Output of a DFT surrogate:

- monoclinic cesium iridium oxide (Cs4IrO4) (C2/m), at 300 K: ML-r2SCAN isotopically pure lattice thermal conductivity 0.99 W/(m K)
- K4CaP14 (P1), temperature: 300: ML-r²SCAN+rVV10 mean lattice thermal conductivity with one isotope of each element at 300 K by the Boltzmann equation in r2SCAN 0.33 W/(m K)
- tetragonal NbO(AsO4) (P4/n), at 300 K: ML-r2SCAN isotopically pure lattice thermal conductivity 9.5 W/(m K)
- cubic ZnTeSe2 (I-43m), temperature: 300: ML-r²SCAN+rVV10 mean lattice thermal conductivity with one isotope of each element at 300 K by the Boltzmann equation in r2SCAN 1.34 W/(m K)
- Al2TeS2 (I41md), temperature: 300: ML-r²SCAN+rVV10 mean lattice thermal conductivity with one isotope of each element at 300 K by the Boltzmann equation in r2SCAN 5.6 W/(m K)
- PtWO5 (P21): ML-r2SCAN mean lattice thermal conductivity with one isotope of each element at 300 K by the Boltzmann equation in r2SCAN 14.0 W/(m K)
- monoclinic C5H6BrNO4S (P2_1/c), temperature: 300: ML-r²SCAN+rVV10 mean lattice thermal conductivity with one isotope of each element at 300 K by the Boltzmann equation in r2SCAN 1.16 W/(m K)
- orthorhombic Cd2Sb6CSe9O3 (Pmm2), at 300 K: ML-r²SCAN+rVV10 isotopically pure lattice thermal conductivity 0.88 W/(m K)
- Sr3Zr2O7 (Cmc21): ML-r2SCAN mean lattice thermal conductivity with one isotope of each element at 300 K by the Boltzmann equation in r2SCAN 2.34 W/(m K)
- Mg2BN2Cl (C2/c), temperature: 300: ML-r2SCAN mean lattice thermal conductivity with one isotope of each element at 300 K by the Boltzmann equation in r2SCAN 5.3 W/(m K)
- triclinic titanium vanadium oxide (Ti7V17O56) (P-1), at 300 K: ML-r²SCAN+rVV10 isotopically pure lattice thermal conductivity 1.86 W/(m K)
- monoclinic zinc metavanadate (ZnV2O6) (P2_1/c): ML-r2SCAN mean lattice thermal conductivity with one isotope of each element at 300 K by the Boltzmann equation in r2SCAN 3.17 W/(m K)
- monoclinic sodium hafnium vanadium selenide (Na3HfV2Se6) (C2/m), at 300 K: ML-r2SCAN isotopically pure lattice thermal conductivity 2.55 W/(m K)
- orthorhombic magnesium vanadium nitride (Mg2VN3) (Cmc2_1), at 300 K: ML-r2SCAN isotopically pure lattice thermal conductivity 36 W/(m K)
- TmOF (P21/c): ML-r2SCAN mean lattice thermal conductivity with one isotope of each element at 300 K by the Boltzmann equation in r2SCAN 7.9 W/(m K)
- RaSrLa6Mn5Ni3O24 (P-1), at 300 K: ML-r²SCAN+U isotopically pure lattice thermal conductivity 3.11 W/(m K)
- orthorhombic indium gallium selenide (InGaSe3) (Cmc2_1): ML-r²SCAN+rVV10 mean lattice thermal conductivity with one isotope of each element at 300 K by the Boltzmann equation in r2SCAN 3.21 W/(m K)
- monoclinic Ba3V2Se4S3O (C2/c), at 300 K: ML-r2SCAN isotopically pure lattice thermal conductivity 0.71 W/(m K)
- tetragonal Sr2SeF2 (I4/mmm), at 300 K: ML-r2SCAN isotopically pure lattice thermal conductivity 4.8 W/(m K)
- triclinic FeGeF6 (P-1), at 300 K: ML-r²SCAN+U isotopically pure lattice thermal conductivity 4.4 W/(m K)
- triclinic ordered Al2Si0.5Ge0.5HgSb4 (P-1), temperature: 300: ML-r2SCAN mean lattice thermal conductivity with one isotope of each element at 300 K by the Boltzmann equation in r2SCAN 3.5 W/(m K)
- triclinic Al2Ge5O13 (P-1): ML-r²SCAN+rVV10 mean lattice thermal conductivity with one isotope of each element at 300 K by the Boltzmann equation in r2SCAN 25.4 W/(m K)
- tetragonal Sr3CaCl2O11 (I4/mcm), temperature: 300: ML-r²SCAN+rVV10 mean lattice thermal conductivity with one isotope of each element at 300 K by the Boltzmann equation in r2SCAN 2.53 W/(m K)
- MoPtSO8 (P21), at 300 K: ML-r²SCAN+rVV10 isotopically pure lattice thermal conductivity 3.9 W/(m K)
- trigonal gallium titanium ruthenium oxide (GaTiRuO6) (P312), at 300 K: ML-r2SCAN isotopically pure lattice thermal conductivity 7.9 W/(m K)
- orthorhombic lanthanum bismuth oxide (LaBiO3) (Pnma), at 300 K: ML-r2SCAN isotopically pure lattice thermal conductivity 3.13 W/(m K)
- Sr(N3)2 (Fmm2): ML-r2SCAN mean lattice thermal conductivity with one isotope of each element at 300 K by the Boltzmann equation in r2SCAN 1.39 W/(m K)
- rhombohedral calcium fluoride (CaF3) (R-3c), at 300 K: ML-r2SCAN isotopically pure lattice thermal conductivity 2.38 W/(m K)
- monoclinic Tl2Hg2BNO6 (Cc), at 300 K: ML-r2SCAN isotopically pure lattice thermal conductivity 0.60 W/(m K)
- Li2In2TeSe2S (Pm), temperature: 300: ML-r²SCAN+rVV10 mean lattice thermal conductivity with one isotope of each element at 300 K by the Boltzmann equation in r2SCAN 5.4 W/(m K)
- monoclinic yttrium gallium telluride (YGa3Te6) (C2/m), at 300 K: ML-r²SCAN+U isotopically pure lattice thermal conductivity 1.56 W/(m K)
- trigonal InGeTe3 (P-31m): ML-r²SCAN+rVV10 mean lattice thermal conductivity with one isotope of each element at 300 K by the Boltzmann equation in r2SCAN 1.79 W/(m K)